At the ML-r2SCAN+rVV10 level, Sr2P6O17 (space group P31m) shows a shear modulus of elasticity of 32.4 GPa.

According to ML-r2SCAN meta-GGA, Hf₂Rh₃Al₉ (space group Cmcm) has a bulk modulus K of 154 GPa.

According to ML-r2SCAN meta-GGA, Ta₂Al₃ (space group C2/m) has a bulk modulus K of 156 GPa.

At the ML-r2SCAN meta-GGA level, La₂GaAlO₆ (space group R-3) shows an effective mass of holes of 1.75 m₀.

At the ML-r2SCAN+rVV10 level, La₃ScSb₅ (space group P6₃/mcm) shows an E_f of -1.27 eV/atom.

At the ML-r2SCAN meta-GGA level, Sc₃Fe₂ (space group Immm) shows an orientation-averaged linear expansion coefficient α(300 K) of 11.1 ×10⁻⁶ K⁻¹.

According to ML-r2SCAN meta-GGA, Dy₂Os₂Sn (space group C2/c) (remark: 4f levels left out) has an estimated bandgap of 0.00 eV.

At the ML-r2SCAN meta-GGA level, RaO_x-inserted amorphous SiO₂/HfO₂ at a cation dose of 10.9×10¹⁴ cm⁻² (remark: a learned potential made the glass; this method failed a lab check; the HfO2 is largely crystalline) shows a threshold voltage shift ΔV_th of -1.120 V.

At the ML-HSE06 hybrid DFT level, a substitutional arsenic impurity at the selenium site in sulvanite-type Cu₃VSe₄ (remark: further charges may be stable) shows an acceptor ionization energy (0/-1) of 0.41 eV.

At the ML-r2SCAN with HSE06 band edges level, S on F's site in SrF2 (space group Fm-3m) (remark: further charges may be stable) shows a (+1/0) defect level above the top of the valence band of 3.63 eV.

At the ML-r2SCAN meta-GGA level, BaMo₄Sb₁₂ (space group Im-3) shows an estimated bandgap of 0.00 eV.

At the ML-r2SCAN with HSE06 band edges level, a Pd₂As contact on AlN(000-1) (remark: this method failed a lab check) shows a φ_Bn of 3.70 eV.